Machine-learning estimates, not calculations

## P-3m1 Co2AlSi2(01-11) on Immm V3B4(001)
ML-predicted r2SCAN+rVV10 results
separation work: 4.15 J/m2

## cubic Ta3Al2C(100) with a cubic HoTe(100) overlayer
ML-predicted r2SCAN+rVV10 results
separation work: 2.03 J/m2

## cubic LaP(100) with a delafossite PtCoO2(01-12) overlayer
ML-predicted r2SCAN+rVV10 results
remark: this method failed a lab check: work of separation
separation work: 1.7 J/m2

## cubic RbI(100) with an α-B6O(01-12) overlayer
ML-predicted r2SCAN+rVV10 results
separation work: 0.56 J/m2

## orthorhombic Ti9Se2(100) with a cubic Ca(111) overlayer
ML-predicted r2SCAN+rVV10 results
separation work: 1.83 J/m2

## L10 NbIr(110) with an antifluorite Ir2P(100) overlayer
ML-predicted r2SCAN+rVV10 results
separation work: 7.6 J/m2

## rhombohedral HgIn(10-14) with a cubic LaZn(100) overlayer
ML-predicted r2SCAN+rVV10 results
separation work: 2.14 J/m2

## P6/mmm LaGa2(0001) on P-3m1 Nd2O3(0001)
ML-predicted r2SCAN+rVV10 results
remark: this method failed a lab check: work of separation
separation work: 1.18 J/m2

## trigonal SiTe2(10-10) with a hexagonal Hf(10-11) overlayer
ML-predicted r2SCAN+rVV10 results
separation work: 2.81 J/m2

## cubic NaCl(110) with a tetragonal Ni3P(101) overlayer
ML-predicted r2SCAN+rVV10 results
remark: this method failed a lab check: work of separation
separation work: 0.69 J/m2

## CsCl-type NdCd(111) with a monoclinic Pt5Se4(001) overlayer
ML-predicted r2SCAN+rVV10 results
separation work: 2.71 J/m2

## hexagonal Nb3S4(10-10) with a hexagonal Zn(10-10) overlayer
ML-predicted r2SCAN+rVV10 results
separation work: 1.46 J/m2

## rhombohedral NaYS2(0001) with a cubic Co2MnSi(111) overlayer
ML-predicted r2SCAN+rVV10 results
remark: this method failed a lab check: work of separation
separation work: 1.04 J/m2

## hexagonal Mn5Ge3(10-10) with a δ-Ni2Si(001) overlayer
ML-predicted r2SCAN+rVV10 results
separation work: 3.17 J/m2

## orthorhombic Ca2SiO4(010) with an orthorhombic Ge2ON2(100) overlayer
ML-predicted r2SCAN+rVV10 results
separation work: 2.91 J/m2

## half-Heusler YNiSb(110) with an orthorhombic KAuO2(001) overlayer
ML-predicted r2SCAN+rVV10 results
separation work: 0.4 J/m2

## Rh(111)/Pd2Si(10−11)
ML-predicted r2SCAN+rVV10 results
remark: this method has passed no lab check, and failed one on pairs that react
ideal work of separation (W_sep): 3.56 J/m2

## F-43m BAs(110) on Imma BaPbO3(121)
ML-predicted r2SCAN+rVV10 results
separation work: 2.95 J/m2

## cubic Rb2O(111) with a hexagonal Ti2AlC(0001) overlayer
ML-predicted r2SCAN+rVV10 results
remark: this method failed a lab check: work of separation
separation work: 0.39 J/m2

## CsCl-type SmRh(110) with a cubic ZrC(100) overlayer
ML-predicted r2SCAN+rVV10 results
separation work: 2.55 J/m2

## rhombohedral Sr3P2O8(0001) with a cubic Pd13Te3(111) overlayer
ML-predicted r2SCAN+rVV10 results
remark: this method failed a lab check: work of separation
separation work: 0.92 J/m2

## rock-salt PaN(100) with a cubic YPt3(110) overlayer
ML-predicted r2SCAN+rVV10 results
separation work: 4.1 J/m2

## Cmc21 Al4CO4(010) on Pbcn Rh2S3(100)
ML-predicted r2SCAN+rVV10 results
separation work: 0.92 J/m2

## trigonal MgO2H2(0001) with a delafossite PtCoO2(0001) overlayer
ML-predicted r2SCAN+rVV10 results
remark: this method failed a lab check: work of separation
separation work: 1.15 J/m2

## tetragonal K2PtCl4(001) with a tetragonal Co2B(211) overlayer
ML-predicted r2SCAN+rVV10 results
remark: this method failed a lab check: work of separation
separation work: 0.28 J/m2

## rhombohedral B6As(01-12) with an orthorhombic CsO(011) overlayer
ML-predicted r2SCAN+rVV10 results
separation work: 0.33 J/m2

## hexagonal AlB2(10-11) with a bcc Nb(110) overlayer
ML-predicted r2SCAN+rVV10 results
separation work: 4.76 J/m2

## P-3m1 PdTe2(0001) on Im-3m W(111)
ML-predicted r2SCAN+rVV10 results
separation work: 2.63 J/m2

## cubic CaTe(100) with a cubic Cs2PbCl6(100) overlayer
ML-predicted r2SCAN+rVV10 results
separation work: 0.15 J/m2

## orthorhombic Pd3B(001) with a rhombohedral Y2C(10-14) overlayer
ML-predicted r2SCAN+rVV10 results
separation work: 2.98 J/m2

## wurtz-stannite Cu2CdSiS4(110) with a xenotime TbPO4(110) overlayer
ML-predicted r2SCAN+rVV10 results
separation work: 0.59 J/m2

## PbFCl-type NdOCl(001) with a half-Heusler LiAlGe(110) overlayer
ML-predicted r2SCAN+rVV10 results
separation work: 0.46 J/m2